Machine-learning estimates, not calculations

Nb2B3(010)/YbIn(110) interface
functional: ML-predicted r2SCAN+rVV10
work of separation W_sep: 3.09 J/m^2

Ti2GaC(0001)/HfB2(10-11) interface
functional: ML-predicted r2SCAN+rVV10
work of separation W_sep: 4.23 J/m^2

Nb3Pt(110)/IrF3(01-12) interface
functional: ML-predicted r2SCAN+rVV10
remark: this method failed a lab check: work of separation
work of separation W_sep: 3.4 J/m^2

interface between Al3Sc(111) and TiSi(110)
functional: ML-predicted r2SCAN+rVV10
remark: this method has passed no lab check, and failed one on pairs that react
work of separation W_sep: 2.29 J/m^2

LaCd(111)/HoTl(110) interface
functional: ML-predicted r2SCAN+rVV10
work of separation W_sep: 1.84 J/m^2

interface between La(111) and TiAl-terminated Ti3AlC(111)
functional: ML-predicted r2SCAN+rVV10
remark: this method has passed no lab check, and failed one on pairs that react
work of separation W_sep: 2.52 J/m^2

MoO3(100)/SmSF(001) interface
functional: ML-predicted r2SCAN+rVV10
work of separation W_sep: 0.62 J/m^2

ZrTe(10-10)/MnIr(112) interface
functional: ML-predicted r2SCAN+rVV10
work of separation W_sep: 1.89 J/m^2

Ru(10-11)/AgI(110) interface
functional: ML-predicted r2SCAN+rVV10
remark: this method failed a lab check: work of separation
work of separation W_sep: 1.4 J/m^2

GaAs(110)/AlInAs2(100) [zincblende (110)] interface
functional: ML-predicted r2SCAN+rVV10
work of separation W_sep: 1.77 J/m^2

IrGe(011)/BaTe2(101) interface
functional: ML-predicted r2SCAN+rVV10
remark: this method failed a lab check: work of separation
work of separation W_sep: 1.42 J/m^2

Pa-3 MgTe2(100) on Cmcm CsCuO(100)
functional: ML-predicted r2SCAN+rVV10
work of separation W_sep: 0.46 J/m^2

Ti2N(110)/ThO2(111) interface
functional: ML-predicted r2SCAN+rVV10
remark: this method failed a lab check: work of separation
work of separation W_sep: 1.96 J/m^2

YPd3(111)/MoSe2(0001) interface
functional: ML-predicted r2SCAN+rVV10
remark: this method failed a lab check: work of separation
work of separation W_sep: 1.28 J/m^2

Pm-3m ErMg(111) on Fm-3m ScB12(111)
functional: ML-predicted r2SCAN+rVV10
work of separation W_sep: 4.76 J/m^2

Ni(100)/RuSi(100) interface
functional: ML-predicted r2SCAN+rVV10
remark: this method failed a lab check: work of separation
work of separation W_sep: 4.35 J/m^2

Ba2ZnN2(101)/RbTmS2(0001) interface
functional: ML-predicted r2SCAN+rVV10
work of separation W_sep: 0.97 J/m^2

V3Si(100)/Pt2Ge3(001) interface
functional: ML-predicted r2SCAN+rVV10
work of separation W_sep: 3.15 J/m^2

interface between Sn(100) and HfGeO4(112)
functional: ML-predicted r2SCAN+rVV10
remark: this method failed a lab check: a work of adhesion's change between two substrates
work of separation W_sep: 1.09 J/m^2

Co2Si(100)/MoSi2(001) interface
functional: ML-predicted r2SCAN+rVV10
work of separation W_sep: 5.1 J/m^2

NiSi(001)/Mo3Ge(100) interface
functional: ML-predicted r2SCAN+rVV10
work of separation W_sep: 4.46 J/m^2

VB2(10-12)/Si(100) interface
functional: ML-predicted r2SCAN+rVV10
remark: this method failed a lab check: work of separation
work of separation W_sep: 3.21 J/m^2

CuAl2(101)/TbMg(100) interface
functional: ML-predicted r2SCAN+rVV10
work of separation W_sep: 2.67 J/m^2

TiAlN2(001) [rock salt (100)]/Cs2TeBr6(100) interface
functional: ML-predicted r2SCAN+rVV10
remark: this method failed a lab check: work of separation
work of separation W_sep: 0.37 J/m^2

I4/mcm Zr2Ni(110) on Pm-3m TaIr3(100)
functional: ML-predicted r2SCAN+rVV10
work of separation W_sep: 5.69 J/m^2

SrMg(110)/VN(100) interface
functional: ML-predicted r2SCAN+rVV10
work of separation W_sep: 1.4 J/m^2

HoNiSb(110)/cubic CuI(110) interface
functional: ML-predicted r2SCAN+rVV10
work of separation W_sep: 1.38 J/m^2

BaMoO3(100)/Ag2F(10-10) interface
functional: ML-predicted r2SCAN+rVV10
work of separation W_sep: 1.89 J/m^2

Pm-3m LaB6(111) on R-3m RbErO2(0001)
functional: ML-predicted r2SCAN+rVV10
remark: this method failed a lab check: work of separation
work of separation W_sep: 0.34 J/m^2

CoSn(10-10)/Ba2ZnN2(001) interface
functional: ML-predicted r2SCAN+rVV10
remark: this method failed a lab check: work of separation
work of separation W_sep: 1.61 J/m^2

Pbcn V2C(010) on Fm-3m Au(100)
functional: ML-predicted r2SCAN+rVV10
work of separation W_sep: 3.17 J/m^2

Nb3Te(100)/HoS(100) interface
functional: ML-predicted r2SCAN+rVV10
work of separation W_sep: 2.02 J/m^2